ML estimates for possibly hypothetical materials (not calculations):

With ML-r2SCAN meta-GGA, we obtain for CaIn2O4 in Ama2 a mh of 2.31 mₑ.

With ML-r2SCAN meta-GGA, we obtain for a neutral carbon vacancy defect (VC) in ZrTa5C5 in C2/m, no. 12 (C-rich) a defect formation enthalpy ΔHf of 1.27 eV.

With ML-r2SCAN+rVV10 with HSE06 band edges, we obtain for YN (100) [Fm-3m] grown on Sr2Nb2O7 (010) [Cmc2_1] a valence-band edge of YN above that of Sr2Nb2O7 of 3.39 eV.

With an ML model of a dielectric-dependent hybrid+SOC, we obtain for KTaO3/K0.5Na0.5Ta0.75Nb0.25O3 on Sr0.5Pb0.5ZrO3(001) (remark: this method failed a lab check) a conduction-band edge of K0.5Na0.5Ta0.75Nb0.25O3 above that of KTaO3 of -0.18 eV.

With ML-r2SCAN+rVV10 with HSE06 band edges, we obtain for KCuO2 (110) [Cmcm] grown on MgBe2N2 (10-11) [P-3m1] a valence-band edge of KCuO2 above that of MgBe2N2 of -1.87 eV.

Calculations on Pm-3n Nb3Te(111) on R3c LiTaO3(11-20) with ML-r2SCAN+rVV10 with HSE06 band edges (remark: this method failed a lab check) yield an Ec − EF at the interface of 0.80 eV.

Calculations on the Mg (0001)/B-ended AlB2 (10−14) (aluminium diboride type) interface with ML-r2SCAN+rVV10 (remark: this method failed a lab check) yield an interface separation energy of 1.89 J/m2.

With ML-r2SCAN meta-GGA, we obtain for BaZnAl2S5 in Pna2_1, no. 33 (remark: without LO-TO splitting) a highest phonon wavenumber at q = 0 (without LO–TO splitting) of 517 1/cm.

Calculations on a single lanthanum impurity atom in Re in P6_3/mmc, no. 194 with ML-r2SCAN meta-GGA yield a heat of solution with respect to the pure elemental solute of 4.64 eV.

With ML-r2SCAN meta-GGA, we obtain for Pt2CuTa in Fmmm, no. 69 an E_form of -0.54 eV atom⁻¹.

With ML-r2SCAN+rVV10 with HSE06 band edges, we obtain for InGaP2 (112) [P-4m2] [zincblende (110)] grown on SiS2 (110) [Ibam] a valence-band edge of InGaP2 above that of SiS2 of 1.70 eV.

With ML-r2SCAN+rVV10, we obtain for Fm-3m VN(100) on P42/mnm GeO2(100), fit 2 (remark: this method failed a lab check) a work of separation per unit area of 1.33 J/m2.